Machine-learning estimates, not calculations

tetragonal STO (I4/mcm, #140), substitutional P impurity at the O site paired with a substitutional Cu impurity at the Ti site; surrogate HSE06 (remark: shallow levels aren't counted); (2+/0) defect level below the bottom of the conduction band: 1.31 eV
4H-SiC (P63mc), Sc on Si's site next to interstitial O; surrogate HSE06; complex binding energy (isolated defects minus complex) for Sc_Si^- + O_i^2- → (Sc_Si-O_i)^3-: -0.15 eV
InGaZnO4 (P2/m), Li on Zn's site next to Mg on In's site, an ordered alloy; estimated HSE06; complex binding energy (isolated defects minus complex) for neutral pair from neutral constituents: 0.25 eV
HfO2 (Pca21), Sr on Hf's site next to interstitial Ni; ML-HSE06; complex binding energy (isolated defects minus complex) for Fermi level in the middle of the gap: 0.73 eV
rhombohedral perovskite LAO, substitutional Ti impurity at the La site paired with a substitutional Si impurity at the O site; ML-estimated HSE06 (remark: shallow levels aren't counted); (5+/3+) defect level above the top of the valence band: 2.24 eV
monoclinic zirconium dioxide, H interstitial paired with a substitutional W impurity at the Zr site; ML-HSE06; complex binding energy (isolated defects minus complex) for W_Zr^0 + H_i^- → (W_Zr-H_i)^-: 0.2 eV
diamond-cubic Ge (Fd-3m), C on Ge's site next to Sb on Ge's site; ML-HSE06 (remark: shallow levels aren't counted); (+/0) defect level above the top of the valence band: 0.64 eV
bixbyite yttria (Ia-3, #206), migration of the P_O–V_O pair, -1 charge state; surrogate r²SCAN; migration barrier: 2.9 eV